A fitted model's guesses for real and hypothetical materials:

According to ML-DFT-r2SCAN, cubic CsZnBiTeO6 (F-43m) has an estimated E_gap of 2.07 eV. According to ML-DFT-r2SCAN, trigonal Ca6PbCo2W3O18 (P-3m1) has a G of 59 GPa. According to ML-DFT-r2SCAN, Ag3Sn on a β-Ga2O3(001) substrate has a γ_int of 1.32 J/m². At the ML-r2SCAN with hybrid band edges level, amorphous Lu0.6Al0.4O1.5 deposited on GaN (remark: a learned potential made the glass; this method failed a lab check) shows a conduction band offset (insulator minus the semiconductor) of 1.79 eV. At the ML-DFT-r2SCAN level, a (100) slab of monoclinic nickel gallium oxide Ni3Ga4O9 (C2/m) shows an E_vac − E_VBM of 5.64 eV. According to ML-DFT-r2SCAN, the amorphous HfO2–MoNb interface (remark: a learned potential made the glass) has a work per unit area to separate the interface without relaxation of 2.83 J/m². At the ML-DFT-r2SCAN level, orthorhombic La-Au-Zn compound La6AuZn2 (Fmmm) shows a free-carrier plasma frequency of 3.06 eV. According to ML-r2SCAN+U, triclinic Cs5FeCu3IrO8 (P-1) has a K0 of 30.0 GPa. At the ML-DFT-r2SCAN level, a (211) slab of cubic Na24PaO4(PO4)7 (I23) shows a surface energy σ of 0.60 J/m². According to ML-r2SCAN+rVV10, BaS(100)/Cs2SnCl6(110) (remark: this method failed a lab check) has a separation work of 0.22 J/m². According to ML-DFT-r2SCAN, a neutral arsenic-site vacancy (VAs) in monoclinic Hf2Ti9AsO24 (P2) (As-rich) has a ΔEf of 1.93 eV. According to ML-DFT-r2SCAN, rhombohedral Sr5Al2Sn6Pd5Ru3 (R-3m) has a free-carrier plasma frequency of 2.85 eV.